ML-HSE06 hybrid DFT predicts that MgAl2SiAs4 (space group Pmc21) has an electronic polarisability of 32.1 Å³ per formula unit.
ML-r2SCAN+rVV10 gives Ba$_2$HN (space group #164) a predicted band gap with spin-orbit coupling of 1.44 eV.
ML-r2SCAN+U gives B$_2$FeO$_6$Ra$_2$ (space group #2) a magnon bandwidth of 2.50 meV.
ML-r2SCAN+rVV10 predicts that Rh3InS6 (space group R3m) has a hole mass (along c) of 2.66 m_e.